# Approximate values from a learned model (not first-principles results)

tetragonal Hf2 N2 O1 in I4/mmm, no. 139, F(O); ML-HSE06 (remark: further charges may be stable); trap level Et − Ev (0/+): 3.0 eV
triclinic Al1 Mg1 Sc1 Se4 in P1, no. 1; ML-r²SCAN (remark: without LO-TO splitting); maximum zone-center phonon frequency (no LO-TO splitting): 380 cm⁻¹